Ge₂ZnRh in P4/mmm, #123 | ML-r2SCAN meta-GGA | interband part of Im ε(ω) at a photon energy of 1.25 eV 34
La3NiTi2 in I4/mmm | ML-r²SCAN+rVV10 | interband part of Im ε(ω) at a photon energy of 1.25 eV 40
Mn₃Ir₁₈Pt₂W in Amm2, #38 | ML-r2SCAN meta-GGA | interband part of Im ε(ω) at a photon energy of 1.25 eV 58
MgAg5Sn in C2/c | ML-r2SCAN meta-GGA | interband part of Im ε(ω) at a photon energy of 1.25 eV 33
Sr₄TaSbPd₄ in Immm, #71 | ML-r²SCAN+rVV10 | interband part of Im ε(ω) at a photon energy of 1.25 eV 17
CuAuSn in I4/mmm, #139 | ML-r2SCAN meta-GGA | interband part of Im ε(ω) at a photon energy of 1.25 eV 38
Nowotny chimney-ladder Rh₁₇Ge₂₂ | ML-r2SCAN meta-GGA | interband part of Im ε(ω) at a photon energy of 1.25 eV 19
Zr₂Rh₅AlB₂ in P4/mbm, #127 | ML-r2SCAN meta-GGA | interband part of Im ε(ω) at a photon energy of 1.25 eV 21
Sc₃Ta₂N₆ in I4/mmm, #139 | ML-r2SCAN meta-GGA | interband part of Im ε(ω) at a photon energy of 1.25 eV 1.8
NbRu₂Zn in P4/mmm, #123 | ML-r2SCAN meta-GGA | interband part of Im ε(ω) at a photon energy of 1.25 eV 16
Zr2Mg4AgIr in Amm2 | ML-r2SCAN meta-GGA | interband part of Im ε(ω) at a photon energy of 1.25 eV 31
Zr₁₀PdSnSb₄ in I422, #97 | ML-r2SCAN meta-GGA | interband part of Im ε(ω) at a photon energy of 1.25 eV 30